Formula; Space group; System; Functional; Result
Zr₂V₃; Fdd2; paired V-on-Zr and Zr-on-V antisites, charge: 0; ML-r2SCAN; formation energy of a close antisite pair 0.8 eV
single-layer WSSe (Se side down)/AuIn₂(111); -; -; ML-r2SCAN+rVV10; energy per unit area to separate the interface into unrelaxed slabs 0.4 J/m²
amorphous Si23Ge19Sb58; -; -; an ML model of a learned potential; ρ 5.2 g/cc
Dy4Mg3Nb6O24; Pbcn; neutral Mg vacancy, Mg-rich; ML-r2SCAN; energy of formation 9.5 eV